MgCa2ZnO4 [Imma] by ML-r2SCAN → electronic part of the relative permittivity (εel) 3.8
Sn3P2S2O15 [Cc] by ML-r2SCAN → electronic part of the relative permittivity (εel) 3.0
BaPtWO6 [P312] by ML-r2SCAN → electronic part of the relative permittivity at the r²SCAN level 4.7
TiBa4Si3O12 [R-3] by ML-r2SCAN → electronic part of the relative permittivity at the r²SCAN level 3.4
C16H16Se2 [P1] by ML-r2SCAN → electronic part of the relative permittivity (εel) 3.2
Mg2ZnO3 [C2/c] by ML-r2SCAN → electronic part of the relative permittivity (εel) 3.5
NdLuF6 [Pmc2_1] by ML-r²SCAN+U and HSE06 → electronic part of the relative permittivity (εel) 2.5
Ca2RhNbO6 [P2_1/c] by ML-r2SCAN → electronic part of the relative permittivity at the r²SCAN level 6.4
BiGeWO6 [P31c] by ML-r²SCAN+U and HSE06 → electronic part of the relative permittivity (εel) 5.4
MgZnSe2S [I4_1md] by ML-r2SCAN → electronic part of the relative permittivity (εel) 6.1
CsRbCa2Sb2 [P4mm] by ML-r2SCAN → electronic part of the relative permittivity at the r²SCAN level 5.4
InSiS [Pm] by ML-r2SCAN → electronic part of the relative permittivity at the r²SCAN level 8
Sr2Be3Al13GaS26 [P-1] by ML-r2SCAN → electronic part of the relative permittivity at the r²SCAN level 4.9
Mg4Cd2Ge5O16 [P1] by ML-r2SCAN → electronic part of the relative permittivity at the r²SCAN level 3.2
Zn3Cd2Cu2Bi4S12 [Cmmm] by ML-r2SCAN → electronic part of the relative permittivity at the r²SCAN level 10
KRbZn4O4 [P6_3/m] by ML-HSE06 → electronic part of the relative permittivity (εel) 3.7
AgGaSiSe4 [I-4] by ML-r2SCAN → electronic part of the relative permittivity at the r²SCAN level 6.7
K2Ti2O5 (potassium dititanate) [P-43m] by ML-r2SCAN → electronic part of the relative permittivity at the r²SCAN level 2.9
Co3Sb7O19 [P3m1] by ML-r2SCAN → electronic part of the relative permittivity (εel) 4.8
Mg2NiO3 [Immm] by ML-HSE06 → electronic part of the relative permittivity (εel) 3.5
AlMo5O9 [P-1] by ML-HSE06 → electronic part of the relative permittivity (εel) 6.5
Sr3PbSe4 [Cmcm] by ML-r2SCAN → electronic part of the relative permittivity at the r²SCAN level 6.6
YMg3Sb5Se6S6 [Cm] by ML-HSE06 → electronic part of the relative permittivity (εel) 9
Cs2TiSnW2O8(TaO4)2 [P1] by ML-r2SCAN → electronic part of the relative permittivity at the r²SCAN level 4.2